Estimates from a network trained on simulations for possibly hypothetical materials (not calculations).

## amorphous Ge63Si21La9Co7 oxide
ML-DFT-r2SCAN results
remark: a learned potential made the glass
static dielectric constant: 7.36

## trigonal Cs3Sb6Se4S8 (#154), (10-10) face
ML-r2SCAN+rVV10 results
ionisation energy: 4.73 eV

## orthorhombic YTlO3 (#62), (102) face, from the bulk band edges
ML-r2SCAN+U results
ionisation energy: 6.12 eV

## melt-quenched amorphous Ge30S58Sb12
ML-r2SCAN+D3 results
remark: a learned potential made the glass
predicted electronic gap not counting tail states: 1.95 eV

## monoclinic Ba2SnTe2Se2 (#11), (001) face
ML-r2SCAN+rVV10 results
E_surf: 0.41 J/m^2

## melt-quenched amorphous Te0.41Ta0.4Ba0.1Bi0.09O2.055
ML-r2SCAN+rVV10 results
remark: a learned potential made the glass
E-modulus: 56 GPa

## triclinic Ag16Hf7IrO24 (#1), (100) face
ML-DFT-r2SCAN results
E_surf: 0.87 J/m^2

## cubic manganese monoselenide (#216)
ML-r2SCAN, quasi-harmonic to first order results
direction-averaged linear expansion coefficient αL(300 K) computed with the r2SCAN functional: 3.2 ppm/K

## CoCuAl2 (Cmme), Cu and Co on each other's sites, charge: 0
ML-DFT-r2SCAN results
energy cost of swapping two nearby atoms: 0.14 eV

## melt-quenched amorphous Ti0.57Al0.27Ta0.16O1.945
ML-r2SCAN with HSE06's shift results
remark: a learned potential made the glass; this method failed a lab check
predicted Tauc optical gap: 4.17 eV

## film of MoP on Si(110)
ML-DFT-r2SCAN results
interface energy: 1.32 J/m^2

## monoclinic Hf2TaGe6 (#12), (010) face
ML-DFT-r2SCAN results
E_surf: 1.41 J/m^2

## Ru(0001)–Bi2Te3 monolayer interface
ML-r2SCAN+rVV10 results
unrelaxed interfacial cleavage energy: 1.90 J/m^2

## tetragonal Zn3BaS4 (#121)
ML-DFT-r2SCAN results
effective mass of electrons: 0.271 m_e

## cubic Hf6Cu8Be15 (#225), (111) face
ML-DFT-r2SCAN results
E_surf: 2.33 J/m^2

## monoclinic HgCdO2(100) with a tetragonal HgI2(001) overlayer
ML-r2SCAN+rVV10 with HSE06 band edges results
valence band offset Ev(HgI2) − Ev(HgCdO2): -0.03 eV